# ML estimates for materials that may not exist (not first-principles results)

[ML-r²SCAN] SnZn7 [Fm-3m, No. 225]: −ε′/ε″ (633 nm) = 2.7
[ML-r²SCAN] AlInGa2CuPdAu2 [F-43m, No. 216]: −ε′/ε″ (633 nm) = 0.4